Machine-learning estimates, not calculations

compound  functional  remark  result
cubic RbGeI3(100)/orthorhombic FeSe2(101) stack  ML-estimated r2SCAN+rVV10  -  ideal work of separation (W_sep) 0.38 J/m^2
delafossite PtCoO2(11-20)/tetragonal ZrH2(101) stack  ML-estimated r2SCAN+rVV10  -  ideal work of separation (W_sep) 3.18 J/m^2
orthorhombic SrZrO3(101)/tetragonal Ba2ZnN2(001) stack  ML-estimated r2SCAN+rVV10  -  ideal work of separation (W_sep) 2.8 J/m^2
cubic RuAl(110)/tetragonal Cu2HgSiTe4(001) stack  ML-estimated r2SCAN+rVV10  this method failed a lab check: work of separation  ideal work of separation (W_sep) 1.86 J/m^2
R-3m MoB2(10-14) on P63mc PbI2(0001)  ML-estimated r2SCAN+rVV10  this method failed a lab check: work of separation  ideal work of separation (W_sep) 0.5 J/m^2
Pt(111)/Ni2Si(210) interface  ML-estimated r2SCAN+rVV10  this method has passed no lab check, and failed one on pairs that react  separation work 4.21 J/m^2
orthorhombic TiSi(110)/antifluorite K2S(110) stack  ML-estimated r2SCAN+rVV10  this method failed a lab check: work of separation  ideal work of separation (W_sep) 1.23 J/m^2
cubic Li2S(111)/hexagonal CdS(0001)B stack  ML-estimated r2SCAN+rVV10  -  ideal work of separation (W_sep) 0.88 J/m^2
hexagonal NiAs(10-11)/hexagonal NbB2(10-11) stack  ML-estimated r2SCAN+rVV10  -  ideal work of separation (W_sep) 2.52 J/m^2
P63/mmc Ti2AlN(0001) on Pm-3m LuPd(110)  ML-estimated r2SCAN+rVV10  -  ideal work of separation (W_sep) 3.33 J/m^2
cubic CoGa(110)/orthorhombic Ru5Si3(100) stack  ML-estimated r2SCAN+rVV10  -  ideal work of separation (W_sep) 3.66 J/m^2
NaTl-type LiGa(110)/wurtz-stannite Cu2CdSiS4(010) stack  ML-estimated r2SCAN+rVV10  this method failed a lab check: work of separation  ideal work of separation (W_sep) 0.93 J/m^2
tetragonal LaOF(101)/cubic Ge(111) stack  ML-estimated r2SCAN+rVV10  -  ideal work of separation (W_sep) 1.16 J/m^2
Mo(110)/GaN(11−20) interface  ML-estimated r2SCAN+rVV10  this method failed its lab check  separation work 2.97 J/m^2
WC-type ZrTe(10-11)/bcc V(110) stack  ML-estimated r2SCAN+rVV10  -  ideal work of separation (W_sep) 3.27 J/m^2
P6/mmm ScB2(11-20) on P42/mnm ZnF2(101)  ML-estimated r2SCAN+rVV10  this method failed a lab check: work of separation  ideal work of separation (W_sep) 2.23 J/m^2
Fm-3m ScB12(100) on Fd-3m Si(110)  ML-estimated r2SCAN+rVV10  this method failed a lab check: work of separation  ideal work of separation (W_sep) 2.28 J/m^2
I4/mmm VNi3(001) on R-3m PdCoO2(0001)  ML-estimated r2SCAN+rVV10  -  ideal work of separation (W_sep) 6.11 J/m^2
orthorhombic IrSi(010)/monoclinic Sr2Ru3O10(100) stack  ML-estimated r2SCAN+rVV10  -  ideal work of separation (W_sep) 2.88 J/m^2
L10 NbIr(101)/tetragonal CuAl2(110) stack  ML-estimated r2SCAN+rVV10  -  ideal work of separation (W_sep) 3.95 J/m^2
tetragonal TaMoN(001)/monoclinic HfSe3(001) stack  ML-estimated r2SCAN+rVV10  this method failed a lab check: work of separation  ideal work of separation (W_sep) 1.13 J/m^2
Cmc21 Ca3Ti2O7(100) on P42/nmc ZrO2(100)  ML-estimated r2SCAN+rVV10  -  ideal work of separation (W_sep) 1.29 J/m^2
chalcopyrite CaGeN2(100)/TiO2(101) [I4_1/amd] stack  ML-estimated r2SCAN+rVV10  -  ideal work of separation (W_sep) 1.73 J/m^2
orthorhombic YF3(101)/tetragonal CsN3(100) stack  ML-estimated r2SCAN+rVV10  -  ideal work of separation (W_sep) 0.59 J/m^2
anti-ThCr2Si2-type Gd2BiO2(101)/cubic FeRh(110) stack  ML-estimated r2SCAN+rVV10  -  ideal work of separation (W_sep) 2.03 J/m^2
tetragonal NbPd3(001)/tetragonal Ir3Si(101) stack  ML-estimated r2SCAN+rVV10  -  ideal work of separation (W_sep) 5.33 J/m^2
cubic TaN(100)/orthorhombic ZnSb(010) stack  ML-estimated r2SCAN+rVV10  this method failed a lab check: work of separation  ideal work of separation (W_sep) 1.27 J/m^2
Pmmn Cu3Al(001) on Fm-3m CoSi2(111)  ML-estimated r2SCAN+rVV10  -  ideal work of separation (W_sep) 2.67 J/m^2
Be(0001) on C-ended WC(0001) (tungsten carbide structure)  ML-estimated r2SCAN+rVV10  this method has passed no lab check, and failed one on pairs that react  separation work 6.05 J/m^2
cubic NiAl(110)/tetragonal Ti5Te4(110) stack  ML-estimated r2SCAN+rVV10  -  ideal work of separation (W_sep) 1.09 J/m^2
α-Ti3AlC2(0001)/C49 ZrSi2(010) stack  ML-estimated r2SCAN+rVV10  -  ideal work of separation (W_sep) 5.26 J/m^2
Pm-3m TbHg(111) on Im-3m Li(110)  ML-estimated r2SCAN+rVV10  -  ideal work of separation (W_sep) 1.48 J/m^2